Estimated by a model fitted to DFT

compound, space group, system, theory, remark, result
alpha-quartz SiO2, P3221, Mg on Si's site next to interstitial Be, ML-estimated HSE, -, association energy for (Mg_Si–Be_i)^•• from Mg_Si^× + Be_i^•• (positive = bound) 2.09 eV
4H-carborundum, "P6_3mc, #186", substitutional yttrium impurity at the carbon site complexed with an interstitial hydrogen atom, surrogate HSE, shallow levels aren't counted, (+/0) level relative to the valence band maximum 1.35 eV
α-Al2O3, R-3c, Fe on Al's site next to S on O's site, ML-HSE, -, association energy for (Fe_Al–S_O)^••••• from Fe_Al^• + S_O^•••• (positive = bound) 0.15 eV
zinc telluride, -, substitutional aluminum impurity at the zinc site complexed with a substitutional tantalum impurity at the zinc site, ML-predicted HSE, -, association energy for (Al_Zn–Ta_Zn)^× from Al_Zn^• + Ta_Zn′ (positive = bound) 0.41 eV
wurtzite GaN, P63mc, Hf on Ga's site next to P on N's site, estimated HSE, -, association energy for (Hf_Ga–P_N)^• from Hf_Ga^• + P_N^× (positive = bound) -0.22 eV
monoclinic HfO2, P21/c, Sn on Hf's site next to interstitial Co, ML-estimated HSE, -, association energy for (Sn_Hf–Co_i)^• from Sn_Hf^× + Co_i^• (positive = bound) 0.14 eV
ZrO2, P21/c, "Pd migration by the interstitial mechanism, monoclinic, charge +1", estimated HSE, -, migration barrier 2.69 eV
gallium monoarsenide, -, substitutional copper impurity at the gallium site complexed with an interstitial vanadium atom, ML-estimated HSE, shallow levels aren't counted, (+/0) level relative to the valence band maximum 0.28 eV